Machine-learning estimates, not calculations

hexagonal Co(0001) on a MnAs(10-10) substrate was studied in estimated r2SCAN+rVV10, where its work of separation equals 2.53 J/m². P42/mnm CrO2(110) on P21/c As2Se3(010) was studied in estimated r2SCAN+rVV10 (remark: this method failed a lab check: work of separation), where its work of separation equals 0.72 J/m². Within estimated r2SCAN+rVV10, MoSi2(001) on a TiSe(10-10) substrate is found to have a work of separation of 1.41 J/m². Within estimated r2SCAN+rVV10, SrAg5(0001) on a Ca3VN3(010) substrate (remark: this method failed a lab check: work of separation) is found to have a work of separation of 1 J/m².